Estimates for ideal, clean interfaces

[ML-r2SCAN+rVV10] P4/mmm NbIr(101) on P-6m2 LiPd(0001): ideal work of separation (W_sep) = 3.85 J/m²
[ML-r2SCAN+rVV10] cubic HfW2(111)/cubic ScB12(111): ideal work of separation (W_sep) = 8.27 J/m²
[ML-r2SCAN+rVV10] cubic MgSe2(100)/cubic LuN(100): ideal work of separation (W_sep) = 0.67 J/m²
[ML-r2SCAN+rVV10] hexagonal La(0001)/cubic CsHgF3(100) (remark: this method failed a lab check: work of separation): ideal work of separation (W_sep) = 5.25 J/m²